SrGaF5 (C2/c) by ML-PBEsol+U → ε(0) 7
Nb3Mg–a-Al2O3 interface by ML-r²SCAN (remark: a learned potential made the glass) → W_sep (unrelaxed) 2.0 J m-2
ilmenite-structured zinc metatitanate (10−14)/niobium (110) interface by ML-r2SCAN+rVV10 with HSE06 band edges → Schottky barrier height for electrons 1.0 eV
Mo(BF4)2 (No. 15) by ML-r2SCAN+U → valence-band hole effective mass 30 m_0